Surrogate-model predictions for materials that may not exist.

With ML-r²SCAN+U, we obtain for Ba2 Bi1 Co1 O5 in Pnma a m_h of 10 m_e.
Calculations on Ba5Mo3P7O27 in P-1 with ML-r²SCAN yield a m_h of 22 m_e.